Compound  Space group  System  Functional  Remark  Result
BaNd2PtO5  P4/mbm  -  ML-r²SCAN  -  shear modulus μ 60 GPa
Y2AsP  I41/amd  (100) surface  ML-r²SCAN  -  vacuum work function 4.0 eV
Mg5Te4S  I-4m2  -  ML-r²SCAN  -  shear modulus μ 15 GPa
amorphous 83ZnO–17Li2O (mol%)  -  -  ML-r²SCAN  a learned potential made the glass  static relative permittivity 11
InGaN2  Pmc21  Mn(Ga)  ML-HSE06  further charges may be stable  trap level Et − Ev (+1/0) 0.8 eV
Sc2CrCu9  P4/mmm  -  ML-r²SCAN  -  enthalpy of formation -0.1 eV atom⁻¹
YAl0.5Sc0.5O3/KNb0.5Sb0.5O3 on SrTiO3(001)  -  -  an ML model of a dielectric-dependent hybrid+SOC  this method failed a lab check  Ev(first layer) - Ev(second layer) 0.3 eV
Rb5Na2Li5Mo4Se8S6  P312  -  ML-r2SCAN+rVV10  -  enthalpy of formation -1.2 eV atom⁻¹
Ag2CuO4  P21  neutral Va(O), O-rich conditions  ML-r²SCAN  -  defect formation energy 0.8 eV
junction between Cd0.5625Zn0.4375Se and Zn0.5625Cd0.4375Se0.75Te0.25 grown on Zn0.625Cd0.375Se(001)  -  -  ML-HSE06+SOC  this method failed a lab check  Ec(second layer) - Ec(first layer) 0.2 eV
Mo  Im-3m  dilute Ge solute  ML-r²SCAN  -  E_sol relative to the pure solute element 0.0 eV
junction between Mg0.25Zn0.75Se and GaP0.375As0.625 grown on InP(110)  -  -  ML-HSE06+SOC  this method failed a lab check  Ec(second layer) - Ec(first layer) -0.3 eV